Properties predicted by machine learning for materials that may not exist (not simulated directly).

formula; symmetry; method; remark; result
amorphous Al52H32N16 at 2.355 g/cm³; -; ML-DFT (r2SCAN); a learned potential made the glass; static dielectric constant 11.7
Sr3Au4Ge4; Immm; ML-DFT (r2SCAN); -; bulk modulus 69 GPa
interface of InxGa1−xAs (x = 0.8125) with InP1−xSbx (x = 0.1875) on InAs(001); -; ML-HSE06 + SOC; this method failed a lab check; electron barrier from the first layer into the second 0.38 eV
Ti2AlN2; R-3; ML-DFT (PBEsol); -; resistivity at 300 K 41.4 μΩ cm